Surrogate-model predictions

zinc-blende ZnTe, Cd hopping between interstitial positions, doubly positive
functional: ML-predicted r²SCAN
migration barrier: 0.54 eV

Ni (Fm-3m), O migration by the vacancy mechanism, fcc, on Ni's site, paired with a vacancy of Ni
functional: estimated r²SCAN
migration barrier: 1.07 eV

zinc-blende gallium phosphide, Mn hopping between interstitial positions, doubly positive
functional: ML-predicted HSE06
migration barrier: 0.92 eV

bixbyite indium oxide, diffusion of In-site K via In vacancies, net charge -5
functional: ML-predicted HSE06
migration barrier: 2.19 eV

3C-silicon carbide, diffusion of C-site Li via C vacancies, doubly negative
functional: estimated HSE06
migration barrier: 4.5 eV

zircon-type hafnium silicate, Br hopping between interstitial positions, triply positive
functional: surrogate r²SCAN
migration barrier: 1.27 eV

GeO2 (P3121), Co migration by the interstitial mechanism, α-quartz, charge 0
functional: ML-r²SCAN
migration barrier: 0.35 eV

InGaAs2 (P-4m2), Fe migration by the interstitial mechanism, ordered zinc-blende, charge +3
functional: ML-estimated r²SCAN
migration barrier: 0.84 eV

anatase titanium dioxide, diffusion of Ti-site Ca via Ti vacancies, net charge -6
functional: surrogate r²SCAN
migration barrier: 2.16 eV

tetragonal strontium titanate, P hopping between interstitial positions, singly negative
functional: ML-predicted HSE06
migration barrier: 1.26 eV

Ir (Fm-3m), Ag migration by the vacancy mechanism, fcc, on Ir's site, paired with a vacancy of Ir
functional: ML-predicted r²SCAN
migration barrier: 2.5 eV

zinc-blende boron arsenide, diffusion of B-site Zr via B vacancies, doubly negative
functional: surrogate r²SCAN
migration barrier: 3.78 eV

bulk 2H-tungsten diselenide, Ti hopping between interstitial positions, net charge 0
functional: ML-estimated r²SCAN
migration barrier: 1.56 eV

orthorhombic yttrium fluoride, diffusion of F-site S via F vacancies, net charge 0
functional: ML-HSE06
migration barrier: 1.15 eV

fluorite-type calcium fluoride, diffusion of Ca-site Be via Ca vacancies, doubly negative
functional: estimated r²SCAN
migration barrier: 1.28 eV

bixbyite scandium oxide, Hf hopping between interstitial positions, net charge +4
functional: ML-estimated HSE06
migration barrier: 2.27 eV

rock-salt titanium carbide, diffusion of C-site Sr via C vacancies
functional: ML-estimated r²SCAN
migration barrier: 4.34 eV

bulk 2H-molybdenum disulfide, Pt hopping between interstitial positions, doubly positive
functional: ML-HSE06
migration barrier: 1.28 eV

rock-salt tantalum carbide, diffusion of C-site In via C vacancies
functional: ML-estimated r²SCAN
migration barrier: 4.78 eV

hexagonal lanthanum oxide, diffusion of O-site As via O vacancies, singly positive
functional: surrogate r²SCAN
migration barrier: 1.93 eV

rhombohedral lanthanum aluminate, Cd hopping between interstitial positions, doubly positive
functional: estimated r²SCAN
migration barrier: 1.27 eV

θ-alumina, Si hopping between interstitial positions, doubly positive
functional: estimated r²SCAN
migration barrier: 1 eV

monoclinic hafnium oxide, Mn hopping between interstitial positions, net charge 0
functional: ML-estimated r²SCAN
migration barrier: 2.69 eV

diamond-cubic silicon, N hopping between interstitial positions, net charge 0
functional: ML-HSE06
migration barrier: 1.14 eV